Sn5Te4N in Imm2, (010) surface by an ML model of the study of adsorption in HSE06+D4 (starting from r²SCAN's structures) → E_ads(N) from HSE06+D4 1.78 eV
Hf5Si3 on Si(111), with segregated Al by ML-DFT (r2SCAN) → interface energy per unit area 0.90 J m⁻²
TlGaS3 in Cmc21, orthorhombic, thallium on the gallium site, in the growth that favours it most by ML-r²SCAN+rVV10 with HSE06 band edges (remark: further charges may be stable) → formation energy with the Fermi level at midgap 0.70 eV
tetragonal Ba2Nb5O9(001)/emplectite BiCuS2(001) stack by ML-r²SCAN+rVV10 (remark: this method failed a lab check) → W_sep 1.11 J m⁻²
Be2SiO4 in Pnma by ML-r²SCAN, quasi-harmonic to first order → direction-averaged linear expansion coefficient αL(300 K) computed with the r2SCAN functional 4.4 ppm/°C
single-layer MoSSe (Se side down) contacted by Ca2N by ML-r²SCAN+rVV10 → unrelaxed work of separation W_sep 1.24 J m⁻²
a-ZrO2 with a largely disordered ScTa overlayer, with 2 O/nm² at the interface by ML-DFT (r2SCAN) (remark: a learned potential made the glass; this method failed a lab check) → eWF 3.52 eV
Mg3AlP3 in Cmce by ML-DFT (r2SCAN) (remark: without LO-TO splitting) → top zone-centre optical mode 451 1/cm